Approximate values from a learned model for real and hypothetical materials (not calculations)

Calculations on interstitial oxygen in NdY7O12 (C2/c, #15) with ML-r²SCAN with HSE06 band edges (remark: further charges may be stable; 4f levels left out) yield a charge-state transition level (+1/0) referenced to the VBM of 0.71 eV.

Calculations on Ba2InNpS6 (P21/c) with ML-r²SCAN+rVV10 (remark: without LO-TO splitting) yield a highest optical phonon frequency at Γ of 358 cm-1.

Calculations on a pair of Si_Mg and Mg_Si antisite defects in Mg2Pt5Si (Pbam, #55) (charge: 0) with ML-DFT-r2SCAN yield an antisite pair formation energy (nearby sites) of 1.69 eV.

Calculations on La6Ni8Ir16Rh3 (P3m1, #156) with ML-DFT-r2SCAN yield a plasma frequency of 2.28 eV.

Calculations on BAs (001) covered by Nb3Ga2 with ML-r²SCAN with HSE06 band edges (remark: this method failed a lab check) yield an Ec − EF at the interface of 1.19 eV.

With ML-DFT-r2SCAN, we obtain for a TaSbPdS2(101) slab (I4mm, #107) an E_surf of 0.47 J/m2.

Calculations on PdPt2Cu3 (P4/mmm, #123) with ML-DFT-r2SCAN yield an E_f of -0.13 eV atom⁻¹.

With ML-DFT-r2SCAN, we obtain for CuSc3O6 (Ia-3, #206) an elastic shear modulus of 76 GPa.

Calculations on a MgFeGe2O6(010) slab (C2/c, #15) with ML-r²SCAN+U+rVV10 yield an ionization energy of 5.03 eV.

With ML-r²SCAN+rVV10 with HSE06 band edges, we obtain for RuAl(110) on BN(110) (zinc blende structure) an Ec − EF at the interface of 3.18 eV.

Calculations on Ca2PuO4 (Pbam, #55) with ML-DFT-HSE06 yield a predicted bandgap energy of 3.22 eV.

With ML-RPBE, we obtain for an Y9Ga3S5(20-1) slab (C2, #5) a DFT-RPBE adsorption energy E_ads of H of -0.70 eV.

With ML-DFT-r2SCAN, we obtain for Ti2Ni3Zn (P-3m1, #164) a predicted bandgap energy of 0.00 eV.

Calculations on K2Ra2Cu4PbO9 (P212121, #19) with ML-DFT-HSE06 yield a predicted bandgap energy of 2.30 eV.

With ML-r²SCAN+rVV10 with HSE06 band edges, we obtain for rutile RuO2 (110) on top of zinc-blende ZnTe (110) (remark: this method failed a lab check) an Ec − EF at the interface of 1.61 eV.

With ML-r²SCAN+rVV10, we obtain for the cubic CuBr (100)/cubic Mg2Ge (111) interface (remark: this method failed a lab check) a W_sep of 0.94 J/m2.